Estimates for ideal, clean interfaces

Pnma TiSi(110) on Pm-3m VTc(110); surrogate r2SCAN+rVV10; work of separation (WoS) 4.4 J/m^2
InTe (100) on a SrS (100) substrate; surrogate r2SCAN+rVV10 (remark: this method failed a lab check: work of separation); work of separation (WoS) 0.7 J/m^2
Zr (10-10) on an In (110) substrate; surrogate r2SCAN+rVV10; work of separation (WoS) 2.5 J/m^2
CuBSe2 (110) on a cubic C (100) substrate; surrogate r2SCAN+rVV10; work of separation (WoS) 3.4 J/m^2
NbAs (001) on a ScTaO4 (010) substrate; surrogate r2SCAN+rVV10 (remark: this method failed a lab check: work of separation); work of separation (WoS) 2.4 J/m^2
TbHg (111) on an YNi2 (111) substrate; surrogate r2SCAN+rVV10; work of separation (WoS) 3.6 J/m^2
YB2 (11-20) on an AlInP2 (112) [zincblende (110)] substrate; surrogate r2SCAN+rVV10 (remark: this method failed a lab check: work of separation); work of separation (WoS) 2.3 J/m^2
K(110) on Mo-ended Mo3Si(001) (A15 structure); surrogate r2SCAN+rVV10 (remark: this method has passed no lab check, and failed one on pairs that react); interfacial cleavage energy 1 J/m^2
bcc W (100) on a Ti3SiC2 (0001) substrate; surrogate r2SCAN+rVV10; work of separation (WoS) 5.8 J/m^2
ScB2 (10−11) (aluminium diboride type) with a Co (0001) overlayer; surrogate r2SCAN+rVV10 (remark: this method has passed no lab check, and failed one on pairs that react); interfacial cleavage energy 4 J/m^2
Fm-3m ThGe(100) on P4/mcc TaTe4(100); surrogate r2SCAN+rVV10; work of separation (WoS) 1 J/m^2
NiAs (10-11) on a VB2 (10-11) substrate; surrogate r2SCAN+rVV10; work of separation (WoS) 2.7 J/m^2
PrMg2 (111) on an Au (100) substrate; surrogate r2SCAN+rVV10; work of separation (WoS) 3 J/m^2
P-3m1 Sc2C(01-11) on P63/mmc Dy(0001); surrogate r2SCAN+rVV10; work of separation (WoS) 2.2 J/m^2
TaAs (103) on a Bi (01-12) substrate; surrogate r2SCAN+rVV10; work of separation (WoS) 0.8 J/m^2
Pt (110) on a B13C2 (0001) substrate; surrogate r2SCAN+rVV10; work of separation (WoS) 4.5 J/m^2
Pt (111) on a LaSb (100) substrate; surrogate r2SCAN+rVV10; work of separation (WoS) 2.6 J/m^2
TiAl3 (101) on a Ga (100) substrate; surrogate r2SCAN+rVV10; work of separation (WoS) 2.7 J/m^2
Cu2GeSe3 (010) on a Bi2Sn2O7 (110) substrate; surrogate r2SCAN+rVV10; work of separation (WoS) 0.7 J/m^2
TiSi2 (001) (Cmcm) on a Bi2O3 (010) substrate; surrogate r2SCAN+rVV10 (remark: this method failed a lab check: work of separation); work of separation (WoS) 0.9 J/m^2
Cr2AlC (10-10) on an YPd3 (110) substrate; surrogate r2SCAN+rVV10; work of separation (WoS) 2.6 J/m^2
Fm-3m YSb(100) on Pm-3m LaCd(100); surrogate r2SCAN+rVV10; work of separation (WoS) 1.4 J/m^2
PtSi (101) on a Cu (111) substrate; surrogate r2SCAN+rVV10; work of separation (WoS) 3 J/m^2
Pt(111) on B-ended ScB2(0001) (aluminium diboride structure); surrogate r2SCAN+rVV10 (remark: this method has passed no lab check, and failed one on pairs that react); interfacial cleavage energy 4.8 J/m^2